This document contains no calculations or measurements, only machine-learned estimates of what each named method would give. Some random noise has been added.

The value we adopt for the estimated HSE06 binding energy (energy released when two neutral defects form a neutral pair) of a complex of an interstitial Na atom and Sr on the In sublattice at nearest-neighbour separation in In2O3 (Ia-3) is 3.2 eV.
Here the pairing energy (isolated neutral defects minus neutral pair, positive if bound) for a single Cr atom replacing Sn and the B-on-Sn substitution on neighbouring sites in litharge-type SnO is given by estimated HSE06 as about -0.8 eV.
Entry for the W_i defect and substitutional Al on the Ge site in adjacent positions in the rutile GeO2 lattice: estimated HSE06 defect-pair binding energy (all species neutral, positive for attraction) = about 3.9 eV.
The estimated HSE06 prediction for the complex binding energy (sum of the two neutral formation energies minus that of the neutral pair) of a defect pair in α-Al2O3 with the H-on-O substitution next to the W_i defect is 3.4 eV.
Note on substitutional Ru on the In site next to an interstitial Al atom in In0.5Ga0.5As, with In and Ga in alternate (001) planes (the real alloy is mostly random) (remark: all defects neutral): pairwise binding energy with estimated HSE06 is about 1.6 eV.
The table lists the estimated HSE06 defect-defect binding energy for substitutional La on the Si site with a single Mn interstitial as its nearest neighbour in SiC (F-43m) (remark: all defects neutral) as about 2.1 eV.
In this work, the complex binding energy (sum of the two neutral formation energies minus that of the neutral pair) for Mn at a site normally held by Zr with a single vanadium interstitial as its nearest neighbour in monoclinic ZrO2 at the estimated HSE06 level is 6.4 eV.
The estimated HSE06 value of the defect-pair binding energy for the C-on-O substitution in the first coordination shell of La occupying one Be site in wurtzite BeO (remark: all defects neutral) is 6.3 eV.
